Output of a DFT surrogate (not calculations).

Task: estimate the ML-r²SCAN result for a dilute solid solution of manganese in face-centered cubic Mg.
Answer: E_sol relative to the pure solute element 0.38 eV

Task: estimate the ML-r²SCAN result for Sc5MgAl3 in P63/mcm.
Answer: estimated VBM–CBM gap 0.00 eV

Task: estimate the ML-r2SCAN with hybrid band edges result for gallium arsenide with an a-AlO0.33N0.78 overlayer (remark: a learned potential made the glass; this method failed a lab check).
Answer: conduction band discontinuity ΔEc (positive if higher in the insulator) 1.33 eV

Task: estimate the ML-r²SCAN result for La3Y2Si5 in P63/mmc.
Answer: estimated VBM–CBM gap 0.00 eV

Q: What does ML-r2SCAN with HSE06 band edges give for the zinc oxide (0001)–Ta3Au interface (remark: this method failed a lab check)?
A: The ΦBn is -0.81 eV.

Task: estimate the ML-optB86b-vdW result for ZnNb2Te4 in F-43m, no. 216.
Answer: estimated VBM–CBM gap 0.00 eV

Task: estimate the ML-r²SCAN result for BaSrYNbO6 in P-1.
Answer: incompressibility 148 GPa

Q: What does ML-r²SCAN give for AcP2NbN6 in I4/mmm, no. 139?
A: The ΔHf is -1.00 eV per atom.

Q: What does ML-r²SCAN give for amorphous Al73Sc27 oxide (remark: a learned potential made the glass)?
A: The static dielectric constant ε0 is 11.3.

Q: What does ML-r2SCAN+rVV10 give for the ML tungsten diselenide/platinum(111) interface?
A: The unrelaxed work of adhesion is 0.94 J/m².

Q: What does ML-HSE06 + spin-orbit coupling give for an In0.875Al0.125As0.3125P0.6875/GaxAl1−xAs (x = 0.75) heterostructure, pseudomorphic on GaSb(001) (remark: this method failed a lab check)?
A: The conduction band discontinuity ΔEc (positive if higher in the second layer) is -0.03 eV.

Task: estimate the ML-HSE result for CsEuCuO3 in Cmcm, no. 63.
Answer: estimated VBM–CBM gap 2.41 eV

Q: What does ML-r²SCAN give for Ta3Sn on 4H-SiC(0001)?
A: The γ_int is 1.59 J/m².

Q: What does ML-r²SCAN give for the boron phosphide (001)–Pd2Ga interface?
A: The γ_int is 1.14 J/m².

Q: What does ML-HSE06 + spin-orbit coupling give for In0.125Ga0.875As0.25Sb0.75/GaAs0.75Sb0.25 on In0.8125Ga0.1875P(001) (remark: this method failed a lab check)?
A: The conduction band discontinuity ΔEc (positive if higher in the second layer) is -0.26 eV.

Task: estimate the ML-r2SCAN+rVV10 result for C20H40CuN6O6 in P-1, no. 2.
Answer: effective mass of a hole (m*h) 25.3 m_0